Machine-learning estimates, not calculations

When ThIr₅(10-10)/AgAlSe₂(110) is calculated with estimated r²SCAN+rVV10 (remark: this method failed a lab check: work of separation), the work of separation is 2.51 J/m².

When Cu₃Au(100)/HfMo₂(110) is calculated with estimated r²SCAN+rVV10, the work of separation is 4.21 J/m².

When Fm-3m Au(100) on Fm-3m NaBr(110) is calculated with estimated r²SCAN+rVV10 (remark: this method failed a lab check: work of separation), the work of separation is 0.51 J/m².

When Ir₂P(111)/CuGaSe₂(110) is calculated with estimated r²SCAN+rVV10 (remark: this method failed a lab check: work of separation), the work of separation is 1.65 J/m².

When Im-3m W(110) on Fm-3m NaBr(110) is calculated with estimated r²SCAN+rVV10 (remark: this method failed a lab check: work of separation), the work of separation is 0.57 J/m².

We ran estimated r²SCAN+rVV10 on P6/mmm LaZn5(10-10) on P4/mmm MnPd(110) and found that its work of separation is 2.91 J/m².

When TbZn(110)/Sr₃V₂O₈(0001) is calculated with estimated r²SCAN+rVV10 (remark: this method failed a lab check: work of separation), the work of separation is 1.17 J/m².

When Cs₂PtC₂(10-10)/CaZn₂P₂(10-11) is calculated with estimated r²SCAN+rVV10, the work of separation is 0.28 J/m².

We ran estimated r²SCAN+rVV10 on P63/mcm Nb5N6(0001) on Fd-3m LiGa(111) and found that its work of separation is 2.7 J/m².

When Im-3m Na(110) on Pm-3m Ti3InN(100) is calculated with estimated r²SCAN+rVV10, the work of separation is 0.98 J/m².

When YB₆(110)/Au(110) is calculated with estimated r²SCAN+rVV10, the work of separation is 2.77 J/m².

We ran estimated r²SCAN+rVV10 on CoSi(100)/V₃Sb(100) and found that its work of separation is 3.67 J/m².

We ran estimated r²SCAN+rVV10 on Y₄C₅(110)/Pt₃Ge₂(100) and found that its work of separation is 2.94 J/m².

When LaBi(100)/Yb(100) is calculated with estimated r²SCAN+rVV10, the work of separation is 1.37 J/m².

We ran estimated r²SCAN+rVV10 on Cu₂WS₄(001)/Cu₂ZnGeS₄(001) and found that its work of separation is 0.65 J/m².

We ran estimated r²SCAN+rVV10 on P63/mmc Ti2GaC(0001) on Fd-3m HfMo2(111) and found that its work of separation is 5.48 J/m².